Machine-learning estimates, not calculations

Q: What does ML-r2SCAN give for the +1 state of Pd on interstitial sites in bulk 2H-WSe2?
A: The migration barrier is 0.86 eV.

Task: estimate the surrogate r2SCAN result for Li substituting Ga and migrating via a Ga vacancy, q = -5 in Ga2O3 (β-phase).
Answer: migration barrier 1.71 eV

Task: estimate the surrogate HSE06 result for interstitially diffusing Pt with charge +1 in ZnS (zinc-blende).
Answer: hopping barrier for long-range diffusion 0.49 eV

Task: estimate the surrogate r2SCAN result for F_Si + V_Si complex with charge -2 in 4H-SiC.
Answer: energy barrier for diffusion (excluding formation) 5.31 eV

Q: What does estimated r2SCAN give for I in interstitial configuration with charge -1 in AlN [P63mc] (wurtzite)?
A: The kinetic barrier to long-range diffusion is 1.22 eV.

Task: estimate the ML-estimated r2SCAN result for arsenic migration by the interstitial mechanism in HfO2 [P21/c] (monoclinic, charge +1).
Answer: hopping barrier for long-range diffusion 2.57 eV

Task: estimate the ML-estimated HSE06 result for the Ni interstitial [+1] in bixbyite Sc2O3.
Answer: migration barrier 1.22 eV

Task: estimate the ML-predicted r2SCAN result for mobile interstitial Re [+3] in hafnon, HfSiO4.
Answer: migration barrier 1.32 eV

Task: estimate the surrogate r2SCAN result for Mn on Cd moving with a neighbouring V_Cd in the +1 charge state in zinc-blende CdTe.
Answer: migration barrier 1.47 eV

Task: estimate the ML-r2SCAN result for Ta migration by the interstitial mechanism in Al2O3 [C2/m] (θ-phase, charge +5).
Answer: migration barrier 2.32 eV

Task: estimate the ML-predicted r2SCAN result for interstitially diffusing C [+2] in Si [Fd-3m] (diamond-cubic).
Answer: migration barrier 0.78 eV

Q: What does ML-r2SCAN give for P migration by the vacancy mechanism in AlAs [F-43m] (zinc-blende, on As's site, paired with a vacancy of As, charge -1)?
A: The hopping barrier for long-range diffusion is 2.5 eV.